Rough figures, taken from calculations and perturbed at random

m-ZrO2, Al_Zr-H_i pair; approximate hybrid DFT (HSE06); E_bind (positive means attraction) for Fermi level at the conduction band minimum: -0.02 eV
beta-Ga2O3, Li_Ga-N_O pair; approximate hybrid DFT (HSE06); E_bind (positive means attraction) for Li_Ga²⁻ + N_O⁰ → (Li_Ga-N_O)²⁻: -0.31 eV
2H-AlN, O_N-Ti_Al pair; approximate hybrid DFT (HSE06); ε(2+/+) − Ev: 2.73 eV
alpha-GaN, Al_Ga-O_N pair; approximate hybrid DFT (HSE06); E_bind (positive means attraction) for neutral defects: 0.46 eV